Estimates for ideal, clean interfaces

crystal & method & remark & result \\
\hline
ScB12(110)/Hf3AlN(010) interface & ML-r2SCAN+rVV10 & - & ideal work of separation (W_sep) 5.2 J/m² \\
Hf(0001) on W-ended WC(0001) (tungsten carbide structure) & ML-r2SCAN+rVV10 & this method has passed no lab check, and failed one on pairs that react & separation work 4.66 J/m² \\
PtSb(10-10)/LaMg(110) interface & ML-r2SCAN+rVV10 & - & ideal work of separation (W_sep) 2.59 J/m² \\
MnAs(10-10)/FeP2(101) interface & ML-r2SCAN+rVV10 & this method failed a lab check: work of separation & ideal work of separation (W_sep) 1.94 J/m² \\
Os(10-10)/TiAl(110) interface & ML-r2SCAN+rVV10 & - & ideal work of separation (W_sep) 5.33 J/m² \\
Cu3Al(100)/ScAlN2(110) [wurtzite (10-10)] interface & ML-r2SCAN+rVV10 & this method failed a lab check: work of separation & ideal work of separation (W_sep) 2.01 J/m² \\
Cu(111) coating on NbSi2(11−21) & ML-r2SCAN+rVV10 & this method has passed no lab check, and failed one on pairs that react & separation work 3.39 J/m² \\
FeNi(001)/Ni3Si(111) interface & ML-r2SCAN+rVV10 & - & ideal work of separation (W_sep) 4.4 J/m² \\
Pnma ZrPtGe(001) on P-3m1 CaMg2Sb2(0001) & ML-r2SCAN+rVV10 & this method failed a lab check: work of separation & ideal work of separation (W_sep) 1.8 J/m² \\
P63/mmc V2GaC(0001) on Im-3m Nb(110) & ML-r2SCAN+rVV10 & - & ideal work of separation (W_sep) 5.05 J/m² \\
AcH2(111)/Sr2PdO3(001) interface & ML-r2SCAN+rVV10 & this method failed a lab check: work of separation & ideal work of separation (W_sep) 1.01 J/m² \\
Fm-3m NdS(100) on Im-3m Li(100) & ML-r2SCAN+rVV10 & - & ideal work of separation (W_sep) 0.84 J/m² \\
Li(111)/MgAl2Se4(0001) interface & ML-r2SCAN+rVV10 & this method failed a lab check: work of separation & ideal work of separation (W_sep) 0.45 J/m² \\
Fm-3m PbSe(100) on P4mm PbTiO3(210) & ML-r2SCAN+rVV10 & - & ideal work of separation (W_sep) 0.85 J/m² \\
ScPd3(110)/Re(10-11) interface & ML-r2SCAN+rVV10 & - & ideal work of separation (W_sep) 4.19 J/m² \\
NiGe(001)/AgI(100) interface & ML-r2SCAN+rVV10 & this method failed a lab check: work of separation & ideal work of separation (W_sep) 0.65 J/m² \\
Pm-3n Nb3Sn(110) on Pbcm TlF(100) & ML-r2SCAN+rVV10 & this method failed a lab check: work of separation & ideal work of separation (W_sep) 1.36 J/m² \\
Na(110)/CoGe(001) interface & ML-r2SCAN+rVV10 & - & ideal work of separation (W_sep) 1.44 J/m² \\
RhSi(100)/Ru(0001) interface & ML-r2SCAN+rVV10 & - & ideal work of separation (W_sep) 4.12 J/m² \\
TiAl(101) on CaTiO3(001) (orthorhombic perovskite structure) & ML-r2SCAN+rVV10 & this method failed a lab check: a work of adhesion's change between two substrates & separation work 1.87 J/m² \\
SbI3(0001)/tetragonal ZrO2(101) interface & ML-r2SCAN+rVV10 & - & ideal work of separation (W_sep) 0.34 J/m² \\
ZrTe(10-10)/La4Ti3O12(10-14) interface & ML-r2SCAN+rVV10 & this method failed a lab check: work of separation & ideal work of separation (W_sep) 0.4 J/m² \\
Ni3P(100)/Li3TaO4(001) interface & ML-r2SCAN+rVV10 & this method failed a lab check: work of separation & ideal work of separation (W_sep) 1.33 J/m² \\
R-3m Bi(01-12) on P63/mmc InSe(0001) & ML-r2SCAN+rVV10 & this method failed a lab check: work of separation & ideal work of separation (W_sep) 0.24 J/m² \\